## SrNi4B (space group Imma), (110) surface
ML-RPBE results
RPBE adsorption energy of C: 1.6 eV

## trigonal Ca$_{2}$GaSi$_{4}$Zn$_{3}$ (space group P$\bar{3}$m1)
ML-r2SCAN results
ΔE$_{f}$: -0.3 eV per atom